Machine-learning estimates, not calculations

Pt2Si(100) (I4/mmm)/ThRh3(100) (Pm-3m) stack; ML-estimated r2SCAN+rVV10; W_sep 3.95 J m⁻²
P-3m1 ZrTe2(0001) on Fm-3m Li2S(110); ML-estimated r2SCAN+rVV10 (remark: this method failed a lab check: work of separation); W_sep 0.27 J m⁻²
LaCuO3(01-12) (R-3c)/Nb3Te(111) (Pm-3n) stack; ML-estimated r2SCAN+rVV10; W_sep 6.59 J m⁻²
Ni3S2(10-11) (R32)/SrSn(111) (Cmcm) stack; ML-estimated r2SCAN+rVV10; W_sep 1.22 J m⁻²
Fd-3m Bi2Ir2O7(100) on R-3m BaSiF6(10-10); ML-estimated r2SCAN+rVV10 (remark: this method failed a lab check: work of separation); W_sep 0.36 J m⁻²
LaCuO3(10-14) (R-3c)/LaMg3(110) (Fm-3m) stack; ML-estimated r2SCAN+rVV10; W_sep 7.14 J m⁻²
TaGe2(0001) (P6_222)/Ti3Al(0001) (P6_3/mmc) stack; ML-estimated r2SCAN+rVV10; W_sep 4.48 J m⁻²
CoGa(110) (Pm-3m)/Hf3AlN(001) (Cmcm) stack; ML-estimated r2SCAN+rVV10; W_sep 3.37 J m⁻²
PtSn2(110) (Fm-3m)/Co2FeAl(110) (Fm-3m) stack; ML-estimated r2SCAN+rVV10; W_sep 2.74 J m⁻²
TaON(100) (P2_1/c)/B(01-12) (R-3m) stack; ML-estimated r2SCAN+rVV10; W_sep 2.95 J m⁻²
TiAl3(001) (I4/mmm)/NdOBr(001) (P4/nmm) stack; ML-estimated r2SCAN+rVV10 (remark: this method failed a lab check: work of separation); W_sep 0.41 J m⁻²
ZrB2(0001) (P6/mmm)/PtF4(100) (Fdd2) stack; ML-estimated r2SCAN+rVV10 (remark: this method failed a lab check: work of separation); W_sep 7.06 J m⁻²
Ir2Si(001) (Pnma)/YB2(10-10) (P6/mmm) stack; ML-estimated r2SCAN+rVV10; W_sep 5.25 J m⁻²
SrBiO3(010) (P2_1/c)/MoTe2(0001) (P6_3/mmc) stack; ML-estimated r2SCAN+rVV10; W_sep 0.45 J m⁻²
Pd(100) (Fm-3m)/BaZrN2(001) (P4/nmm) stack; ML-estimated r2SCAN+rVV10 (remark: this method failed a lab check: work of separation); W_sep 1.79 J m⁻²
Pnma Ni3B(011) on P2/c InTaO4(110); ML-estimated r2SCAN+rVV10 (remark: this method failed a lab check: work of separation); W_sep 2.02 J m⁻²
TiGe2(111) (Fddd)/YPd3(100) (Pm-3m) stack; ML-estimated r2SCAN+rVV10; W_sep 3.14 J m⁻²
Pnma Pt3Ge2(101) on P63/m Si3N4(10-10); ML-estimated r2SCAN+rVV10 (remark: this method failed a lab check: work of separation); W_sep 1.74 J m⁻²
Imm2 Cu2GeTe3(101) on P63/mmc Mg(0001); ML-estimated r2SCAN+rVV10; W_sep 1.04 J m⁻²
Fd-3m MgCu2(100) on I4/mcm Mo5Si3(100); ML-estimated r2SCAN+rVV10; W_sep 3.41 J m⁻²
Co2MnSi(111) (Fm-3m)/NbSe2(0001) (P6_3/mmc) stack; ML-estimated r2SCAN+rVV10; W_sep 2.03 J m⁻²
Ta2Ni(101) (I4/mcm)/BaTiO3(210) (P4mm) stack; ML-estimated r2SCAN+rVV10 (remark: this method failed a lab check: work of separation); W_sep 2.76 J m⁻²
Nb(111) (Im-3m)/CaMg2Sb2(0001) (P-3m1) stack; ML-estimated r2SCAN+rVV10 (remark: this method failed a lab check: work of separation); W_sep 2.52 J m⁻²
Fm-3m ThP(100) on P4/mbm YB4(100); ML-estimated r2SCAN+rVV10; W_sep 1.8 J m⁻²